Estimates for ideal, clean interfaces

We ran ML-estimated r2SCAN+rVV10 on R-3m NaErS2(0001) on P-3m1 La2O3(01-11) and found that its ideal work of separation is 0.61 J/m2. We ran ML-estimated r2SCAN+rVV10 on I4/mcm CoSn2(100) on P63/mmc Ti2GaN(0001) and found that its ideal work of separation is 3.02 J/m2. We ran ML-estimated r2SCAN+rVV10 on the NiAl (110)/TiSi (001) interface (remark: this method has passed no lab check, and failed one on pairs that react) and found that its ideal work of separation is 2.83 J/m2. We ran ML-estimated r2SCAN+rVV10 on orthorhombic Pt2Ge3 (100)/cubic NdSe (100) and found that its ideal work of separation is 1.84 J/m2. We ran ML-estimated r2SCAN+rVV10 on monoclinic Hf2Te (100)/trigonal TiTe2 (0001) and found that its ideal work of separation is 1.01 J/m2. We ran ML-estimated r2SCAN+rVV10 on rhombohedral RbSmSe2 (0001)/cubic Si (111) and found that its ideal work of separation is 0.42 J/m2. When the Mg (0001)/Pd-terminated PdCoO2 (0001) interface is calculated with ML-estimated r2SCAN+rVV10 (remark: this method has passed no lab check, and failed one on pairs that react), the ideal work of separation is 3.84 J/m2. We ran ML-estimated r2SCAN+rVV10 on fcc Ni (111)/cubic Ni3Ge (111) and found that its ideal work of separation is 4.53 J/m2. When hexagonal MgB2 (10-11)/cubic MgPd (111) is calculated with ML-estimated r2SCAN+rVV10, the ideal work of separation is 2.48 J/m2. When C2/m NbTe2(20-1) on P-3m1 Zr5Te6(11-20) is calculated with ML-estimated r2SCAN+rVV10, the ideal work of separation is 0.88 J/m2. We ran ML-estimated r2SCAN+rVV10 on Pt(111) on ReB2(11−20) (rhenium diboride structure) (remark: this method has passed no lab check, and failed one on pairs that react) and found that its ideal work of separation is 4.84 J/m2. We ran ML-estimated r2SCAN+rVV10 on hexagonal Tc (0001)/rhombohedral Sr2NI (10-14) (remark: this method failed a lab check: work of separation) and found that its ideal work of separation is 1.34 J/m2. We ran ML-estimated r2SCAN+rVV10 on Pm-3m NiAl(110) on Fd-3m Ge(100) (remark: this method failed a lab check: work of separation) and found that its ideal work of separation is 2.34 J/m2. When NaTl-type LiGa (111)/hexagonal Dy (10-10) is calculated with ML-estimated r2SCAN+rVV10, the ideal work of separation is 1.7 J/m2. We ran ML-estimated r2SCAN+rVV10 on tetragonal ZrO2 (101)/orthorhombic Ag3PS4 (100) and found that its ideal work of separation is 0.65 J/m2. We ran ML-estimated r2SCAN+rVV10 on body-centered tetragonal In (110)/orthorhombic Fe3Al2Si4 (001) and found that its ideal work of separation is 2.34 J/m2. We ran ML-estimated r2SCAN+rVV10 on cubic LaCd (100)/rhombohedral RbTmS2 (10-11) (remark: this method failed a lab check: work of separation) and found that its ideal work of separation is 1.29 J/m2. When tetragonal PdHg (110)/antiperovskite Ti3InN (111) is calculated with ML-estimated r2SCAN+rVV10, the ideal work of separation is 2.94 J/m2. We ran ML-estimated r2SCAN+rVV10 on I41/amd YSi2(001) on Cmcm CrB(010) and found that its ideal work of separation is 5.2 J/m2. We ran ML-estimated r2SCAN+rVV10 on the W (110)/MoN (0001) interface (remark: this method has passed no lab check, and failed one on pairs that react) and found that its ideal work of separation is 4.92 J/m2. We ran ML-estimated r2SCAN+rVV10 on rhombohedral ZnTiO3 (0001)/SiC (110) [F-43m] and found that its ideal work of separation is 2.01 J/m2. When Hf(0001) on SrHfO3(001) (orthorhombic perovskite structure) is calculated with ML-estimated r2SCAN+rVV10 (remark: this method failed a lab check: a work of adhesion's change between two substrates), the ideal work of separation is 2.18 J/m2. When hexagonal Ti (10-10)/tetragonal Nb3Si2 (100) is calculated with ML-estimated r2SCAN+rVV10, the ideal work of separation is 4.7 J/m2. When Cmcm TiSi2(010) on Fm-3m NaBr(110) is calculated with ML-estimated r2SCAN+rVV10 (remark: this method failed a lab check: work of separation), the ideal work of separation is 0.71 J/m2.